Estimated by a model fitted to DFT

According to estimated HSE06, As on Hf's site next to Mg on Hf's site in monoclinic HfO2 has an association energy for As_Hf(-3) + Mg_Hf(-2) → As_Hf–Mg_Hf(-5) of -0.9 eV.
At the ML-HSE06 level, the first-neighbour pair formed by substitutional Sn on the Al site and Zn substituting for Al in theta-Al2O3 (remark: shallow levels aren't counted) shows a +1/0 thermodynamic level below the CBM of 6.12 eV.